All results below come from a machine-learned surrogate that estimates what the named method would give; none is a calculation or measurement. Some random noise has been added.

Density functional theory with ML-r2SCAN puts the work of separation (relaxed separated slabs minus the joined interface, per unit area, with the impurity on its preferred side) for TiN(001) on WSi2(001) (molybdenum disilicide structure) with F at an areal density of 9.7 nm^-2 where the two meet (remark: not checked against measurements) at 0.2 J/m².
Turning to the P_S substitutional defect immediately neighbouring P substituting for W in bulk 2H-WS2 (remark: all defects neutral), the ML-HSE06 binding energy amounts to 0.5 eV.
ML-r2SCAN puts the relaxed work of adhesion for the interface between Pt(111) and Al2SiO5(101) (andalusite structure) containing 13.3 atoms of F per square nanometre (remark: not checked against measurements) at 0.4 J/m2.
In the case of the interface between Sn(100) and Mo-ended CuAl2-type Mo2B(001) containing H at 4.4 atoms per nm² (remark: this method has passed no lab check, and failed one on pairs that react), the work of separation (relaxed, with the impurity staying on whichever surface gives the lower energy) from ML-r2SCAN+rVV10 is about 2.4 J/m².
The ML-HSE06 prediction for the pair binding strength (energy by which the neutral pair lies below its separate neutral constituents) of Cl occupying one P site with the Sb-on-P substitution as its nearest neighbour in zinc-blende InP is 0.51 eV.
In this work, the pair binding energy (energy of the isolated neutral defects minus that of the neutral pair) for Br on the Ge sublattice adjacent to the Li interstitial in SiGe at the ML-HSE06 level is 0.7 eV.
This section concerns the Cu_i defect attached to the vacancy-dopant cluster GaV in silicon, whose neutral-interstitial binding energy in ML-HSE06 is 3.8 eV.
The ML-HSE06 functional places the defect-defect binding energy for a pair of adjacent defects in zinc-blende CdTe comprising a vacant Te site and C at a site normally held by Te (remark: all defects neutral) at about 1.7 eV.
The ML-HSE06 functional places the neutral-state binding energy for ZrO2 (P21/c) with interstitial H sitting right next to the H-on-O substitution at about 2.15 eV.
For reference, the ML-r2SCAN segregation energy (final minus initial energy as the dopant leaves the semiconductor interior for the best interface site) for a substitutional Mg atom at the buried interface of Nb2Se-covered Si(001) (remark: an idealized interface) is about -2.94 eV.
For a cluster of two Se and two Sn substituted next to a vacancy in Si (Fd-3m), the total binding energy (energy released on assembling the neutral cluster from isolated neutral defects) expected from ML-HSE06 is 7.0 eV.
Evaluating the relaxed separation work (lower of the values for leaving the impurity on the film or on the substrate) for Sb(0001) bonded to Pd2Si(11-21) (Fe2P structure) with F at 1.43 monolayer coverage in between (remark: not checked against measurements) with ML-r2SCAN gives 0.08 J/m2.
If you need the interfacial segregation energy for an interface between HfB2 and Si(001) containing interstitial Ru (remark: an idealized interface), ML-r2SCAN gives about -2.42 eV.
Within ML-HSE06, the pair binding energy for a defect pair in GeO2 (P3121) with substitutional Mn on the Ge site next to Be at a site normally held by Ge (remark: all defects neutral) comes to 2.97 eV.
The short answer is that the ML-HSE06 defect binding energy (pair and separate parts all uncharged, positive means bound) for a complex of the As-on-Te substitution and an adsorbed B atom at nearest-neighbour separation in monolayer MoTe2 is 1.6 eV.
If ML-r2SCAN is used for Ti-ended Mn5Si3-type Ti5Si3(0001) coated with W(110), with an amount of O equivalent to 0.87 ML at the boundary (remark: not checked against measurements), the resulting relaxed adhesion energy (work per area to split the interface, minimized over which surface keeps the impurity) is 1.5 J/m2.
